Surrogate-model predictions for known or invented materials (not calculations).

Q: What does ML-r2SCAN+rVV10 give for the SrMg(110) (Pm-3m)/NbAs(001) (I4_1md) interface?
A: The work function of SrMg minus that of NbAs is -1.27 eV.

Task: estimate the ML-r2SCAN+rVV10 result for I4/mcm Nb5Si3(110) on P4/mmm MnGa(001), fit 3.
Answer: work function of Nb5Si3 minus that of MnGa -0.02 eV

Task: estimate the ML-r2SCAN+rVV10 result for P63/mmc ZrNi3(0001) on R-3m Sb(0001).
Answer: work function of ZrNi3 minus that of Sb 0.52 eV

Task: estimate the ML-r2SCAN+rVV10 result for the Pd7Se2(001) (P2_1/c)/Zr3Ge(100) (P4_2/n) interface.
Answer: work function of Pd7Se2 minus that of Zr3Ge 1.46 eV